Approximate values from a learned model for materials that may not exist (not simulated directly):

ML-r²SCAN gives In1 Mg3 N6 Zr2 (No. 12) a minimum unscreened ħω_p over polarizations of 1.79 eV. ML-r2SCAN+rVV10 gives Cu1 Ir3 Ta8 Te3 (No. 44) a minimum unscreened ħω_p over polarizations of 1.45 eV.